Surrogate-model predictions

At the ML-r2SCAN+rVV10 level, Pm-3m TiRe(100) on Pm-3m LaPb3(100) shows a separation work of 2.83 J m⁻².